1. La2Ir4AlAs3 [P-4m2]: ML-r²SCAN lowest plasma frequency 2.59 eV
2. LiCa₃Fe₃O₁₀ [Immm]: ML-r2SCAN+U lowest plasma frequency 1.81 eV
3. La2Cu7Al12 [P-3]: ML-r²SCAN lowest plasma frequency 3.41 eV
4. Cu₇GaSe₈ [C2]: ML-r²SCAN lowest plasma frequency 3.06 eV
5. PdAu₂In₄ [P2/m]: ML-r²SCAN lowest plasma frequency 5.62 eV
6. Cr2Ga6Si3Rh4W [Cm]: ML-r²SCAN lowest plasma frequency 1.43 eV
7. Mn₂Zn₂Ga₃Cu₇Rh [P4/mmm]: ML-r²SCAN lowest plasma frequency 4.71 eV
8. NbPd₃Co₄ [I4/mmm]: ML-r²SCAN lowest plasma frequency 2.74 eV
9. Sr₂Ni₄ZnSb₃ [P4̄m2]: ML-r²SCAN lowest plasma frequency 3.21 eV
10. Y₅MgIn₄ [P4/mmm]: ML-r²SCAN lowest plasma frequency 2.18 eV
11. Ca₃Cu₂Ge₄ [Immm]: ML-r²SCAN lowest plasma frequency 2.36 eV
12. Mg16PdAl12 [Cm]: ML-r²SCAN lowest plasma frequency 3.50 eV
13. Ti₂Al₂V₂₈Pd₃S₂ [P4̄2m]: ML-r²SCAN lowest plasma frequency 1.60 eV
14. Al₃Zn₂Pd₄Pt₆ [P1]: ML-r²SCAN lowest plasma frequency 3.58 eV
15. Lu15Co19Ni14 [R3m]: ML-r²SCAN lowest plasma frequency 1.95 eV
16. ZrCo₂Be₂ [I4/mmm]: ML-r²SCAN lowest plasma frequency 3.10 eV
17. Ba₃V₂Cu₃O₆ [P31m]: ML-r2SCAN+U lowest plasma frequency 0.22 eV
18. La₆Se₃S₂ [R3̄m]: ML-r2SCAN+rVV10 lowest plasma frequency 1.79 eV
19. CrPd₅Pt₂ [I4/mmm]: ML-r²SCAN lowest plasma frequency 4.61 eV
20. Hf₂Ta₂P₃ [C2/m]: ML-r²SCAN lowest plasma frequency 2.72 eV
21. Hf4GaGe [P4/mmm]: ML-r²SCAN lowest plasma frequency 2.76 eV
22. V₂Ni₈As [C2/m]: ML-r²SCAN lowest plasma frequency 1.90 eV
23. NdCu₉Al₂ [I4₁/amd]: ML-r²SCAN lowest plasma frequency 3.66 eV
24. BaPt₂B₂ [I4/mmm]: ML-r²SCAN lowest plasma frequency 2.13 eV